Predictions of a model fitted to DFT for materials that may not exist (not calculations).

Calculations on R32 Ni3S2(10-11) on I-4 ZnIn2Se4(100) with ML-r2SCAN+rVV10 yield an interfacial dipole energy of -0.48 eV.
Calculations on Im-3m Li(100) deposited on I-42m Cu2CdSnTe4(101) with ML-r2SCAN+rVV10 yield an interfacial dipole energy of -1.61 eV.